Formula & Space group & Case & Functional & Remark & Result \\
\hline
orthorhombic Ba₅Mg₂SbPN₃ & Imm2 & - & ML-DFT-HSE06 & - & predicted band gap 0.00 eV \\
amorphous Sb18Ge7Si8Se67 & - & - & an ML model of a learned potential & - & density 4.36 g/cm3 \\
CaAg/Ge(111) contact & - & - & ML-DFT-r2SCAN & - & areal energy density of the interface -0.41 J/m2 \\
hexagonal TaN₂ & P6̄m2 & - & ML-DFT-r2SCAN & - & incompressibility 314 GPa \\
C2/c Nb2O5(001) on R-3m Tl2O(0001) & - & - & ML-r2SCAN+rVV10 with HSE06 band edges & - & band offset VBM(Nb₂O₅) − VBM(Tl₂O) -3.48 eV \\
Si0.9375Ge0.0625/Si0.09375Ge0.90625 on Si0.5Ge0.5(001) & - & - & ML-HSE06+SOC & this method failed a lab check & band offset CBM(Si₀.₀₉₃₇₅Ge₀.₉₀₆₂₅) − CBM(Si₀.₉₃₇₅Ge₀.₀₆₂₅) 0.60 eV \\
1L-MoSi₂N₄/Ta(110) interface & - & - & ML-r2SCAN+rVV10 with HSE06 band edges & this method failed a lab check & φBn 0.61 eV \\
trigonal PaGaC₂ & P3m1 & neutral gallium vacancy, Ga-rich & ML-DFT-r2SCAN & - & energy of formation 2.29 eV \\
As₃₆Ge₁₄Ga₁₃S₃₇ glass & - & - & an ML model of a learned potential & - & density 3.84 g/cm3 \\
RuZrAl2 & P4/mmm & (110) surface & ML-DFT-r2SCAN & - & work function φ 4.22 eV \\
non-crystalline Ta₅₇Zr₂₈Ni₁₅ & - & - & ML-DFT-r2SCAN & a learned potential made the glass & formation energy relative to the pure elements 0.07 eV atom⁻¹ \\
tetragonal Ag₂CdSnS₄ & I4̄2m & nitrogen incorporated on the sulfur sublattice & ML-r2SCAN+rVV10 with HSE06 band edges & further charges may be stable & acceptor level (−/0) above Ev 0.74 eV \\
Pt2CuGe4 & R-3m & - & ML-DFT-r2SCAN & - & Drude plasma energy ħΩ_p 5.94 eV \\
I4/mmm In(101) on Fm-3m AgBr(100) & - & - & ML-r2SCAN+rVV10 with HSE06 band edges & this method failed a lab check & φBn 0.83 eV \\
ScMn2Tl2GaF12 & Cm & - & ML-r2SCAN+U & - & electron effective mass m* 1.03 m₀ \\
orthorhombic Zn₂AsP & Pca2₁ & T/K = 300 & ML-r2SCAN+rVV10 & - & lattice thermal conductivity without isotope scattering 3.05 W/(m K) \\
orthorhombic MgBi₄O₉ & Cmc2₁ & - & ML-r2SCAN+rVV10 & - & G 44.1 GPa \\
monoclinic C₂HNa₅N₄ & Cc & - & ML-r2SCAN+rVV10 & - & G 18.1 GPa \\
crystalline Ti₃Pt on top of a-HfO₂, with 4.5 interfacial O atoms per nm² & - & - & ML-DFT-r2SCAN & a learned potential made the glass & unrelaxed W_sep 4.10 J/m2 \\
K5Ag2S2 & P4/nmm & - & ML-DFT-r2SCAN & - & G 8.3 GPa \\
orthorhombic ZnCN₂ & Pna2₁ & hydrogen at an interstitial site & an ML model of the study of a defect (r2SCAN, against HSE06's band edges) & further charges may be stable & defect formation energy at mid-gap under the most favorable growth conditions 1.84 eV \\
orthorhombic YV₆Ge₆ & Immm & neutral yttrium vacancy, Y-rich & ML-DFT-r2SCAN & - & energy of formation 4.11 eV \\
orthorhombic HfP₂ & Pnma & Hf_P + P_Hf antisite pair, charge: 0 & ML-DFT-r2SCAN & - & formation energy of a close antisite pair 3.48 eV \\
Si₀.₉₂Nb₀.₀₈O₁.₄₃₄N₀.₄₀₄ glass & - & - & ML-DFT-r2SCAN & a learned potential made the glass & predicted E_gap (incl. tail states) 2.36 eV \\
triclinic Na₄Ca₂SnP₂O₁₁ & P1 & - & ML-r2SCAN0 & - & electronic part of the relative permittivity (εel) 2.49 \\
trigonal Ca₇Zn₄FeSiGe₆ & P3m1 & - & ML-DFT (LDA) & - & G 38.5 GPa \\
As₁₈Se₆₁Sb₂₁ glass & - & - & ML-r2SCAN+D3 & a learned potential made the glass & energy of formation (E_form) -0.08 eV atom⁻¹ \\
HfW₂/O-terminated diamond(001) contact & - & - & ML-r2SCAN with HSE06 band edges & this method failed a lab check & φBn 3.28 eV \\
I4/mmm Na4OI2(001) on I41/amd YPO4(100) & - & - & ML-r2SCAN+rVV10 with HSE06 band edges & - & band offset VBM(Na₄OI₂) − VBM(YPO₄) 3.06 eV \\
monoclinic YRh₄CuSn₂ & C2 & - & ML-DFT-r2SCAN & - & formation energy from the elements -0.55 eV atom⁻¹ \\
YScSe3 & Cmcm & - & ML-r2SCAN and r2SCAN+rVV10 & - & electronic part of the relative permittivity (εel) 8.7 \\
cubic IrSbTe & P2₁3 & iodine incorporated on the tellurium sublattice, at the allowed chemical potentials that minimize its formation energy & ML-r2SCAN with HSE06 band edges & further charges may be stable & formation energy (EF = Eg/2) 1.40 eV \\